Rough figures, taken from calculations and perturbed at random

1. c-Si, gold–carbon complex (AuSi–CSi): approximate DFT-HSE06 pairing energy for Fermi level at the conduction band minimum (energy released on pairing) 0.41 eV